Predictions of a model fitted to DFT for real and hypothetical materials (not first-principles results)

ML-r2SCAN+rVV10 with HSE06 band edges run on C2/c Ba2ZnO3(001) on Pm-3m Mg3NF3(100) finished: VBO (Ba2ZnO3 − Mg3NF3) = -0.48 eV
ML-r2SCAN+rVV10 with HSE06 band edges run on cubic Dy2O3(110) on top of hexagonal WSe2(0001) (remark: 4f levels left out) finished: VBO (Dy2O3 − WSe2) = -1.03 eV